# Machine-learning estimates for known or invented materials (not first-principles results)

Calculations on Ni2MgY (Pnma) with ML-r²SCAN yield a resistivity times mean free path along worst axis of 24.4 ×10⁻¹⁶ Ω m². With ML-r²SCAN, we obtain for Ni12Ce2P7 (P-6) an elastic constant (C33) of 277 GPa. With ML-r²SCAN, we obtain for ScMnLa3 (Pm-3m) a predicted band gap with spin-orbit coupling of 0.00 eV. With ML-r²SCAN, we obtain for Ca8La4ZnAu2 (Pmmm) a plasmonic quality −ε1/ε2 at 633 nm of 0.83. With ML-r²SCAN, we obtain for CsSrAsO3 (P21/c) a vibrational free energy (50 K) of 46.9 meV/atom. With ML-r²SCAN, we obtain for AlAu4Mg2Ba (R-3m) an interband ε2 (0.5 eV) of 57. With ML-r²SCAN, we obtain for LaScCo5Ni4 (P3m1) a magnetisation of 0.669 T. Calculations on Y3WN5 (C2/m) with ML-r²SCAN yield a volume of 14.9 Å³/atom. Calculations on PaOCl3 (C2/m) with ML-r²SCAN and r²SCAN+rVV10 yield an ionic permittivity of 5.1. With ML-r²SCAN+rVV10, we obtain for SnBaTe3 (C2/m) a universal anisotropy index of 3.3. Calculations on WMoAl2Ac2O12 (P-1) with ML-r²SCAN shifted to the HSE06 gap yield a Abbe number of 24.8. Calculations on Cu4Ga6Al3Y12 (C2/m) with ML-r²SCAN yield a Poisson ratio of 0.259. Calculations on ZnRa2O2F2 (I4/mmm) with ML-r²SCAN shifted to the HSE06 gap yield a birefringence at long wavelengths of 0.042. With ML-r²SCAN+U+rVV10, we obtain for CoTlRbBr4 (P21/m) an electron mass (along c) of 15.7 m_e. Calculations on HfLiNaO3 (C2/c) with ML-r²SCAN shifted to the HSE06 gap yield a refractive index at 589 nm of 1.85. Calculations on P41212 MgAs4(100) on P63/mcm Y5Si3(10-10), fit 2 with ML-r²SCAN+rVV10 yield a shortest distance across of 2.49 Å.